Formula; Symmetry; Method; K0 [GPa]
Sc2Zr3; No. 166; ML-r2SCAN; 74
Y2Mg3Pd3; No. 160; ML-r2SCAN; 76
InNb3Te3; No. 115; ML-r2SCAN+rVV10; 50.4
Sr3PbN; No. 194; ML-r2SCAN+rVV10; 36.0
Y6Se2S3; No. 166; ML-r2SCAN; 81
Zr7Al3Cr8Ni8Pd2; No. 166; ML-r2SCAN; 137
Mo7GeS16; No. 99; ML-r2SCAN+D4; 50.3
TiPt3; P63/mmc; ML-r2SCAN; 259